Values estimated by a neural network for real and hypothetical materials:

triclinic Zn3Mo4O4(AsO4)3 (space group P1) (at a temperature of 300 K) was studied in ML-r²SCAN+U, where its median lifetime of heat-carrying phonons equals 12.8 ps. Within ML-r2SCAN meta-GGA, trigonal Ba2Ca4La (space group P3m1) is found to have a 44 component of the elastic stiffness tensor in Voigt notation of 6.5 GPa.